Machine-learning estimates, not calculations

## h-BN (P63/mmc), N on B's site next to interstitial F
ML-predicted hybrid DFT (HSE06) results
remark: shallow levels aren't counted
transition level above valence band (0/-1): 3.88 eV

## baddeleyite-type HfO$_{2}$, $\mathrm{Be_{i}}$-$\mathrm{Ba_{Hf}}$ associate
ML-estimated hybrid DFT (HSE06) results
remark: shallow levels aren't counted
transition level above valence band (0/-2): 4.79 eV

## α-Al$_{2}$O$_{3}$, $\mathrm{Sn_{Al}}$-$\mathrm{P_{O}}$ associate
ML-hybrid DFT (HSE06) results
remark: shallow levels aren't counted
transition level above valence band (+5/+4): 0.27 eV

## 4H-SiC (P63mc), Sc on Si's site next to interstitial Ni
ML-hybrid DFT (HSE06) results
remark: shallow levels aren't counted
transition level above valence band (+1/0): 0.69 eV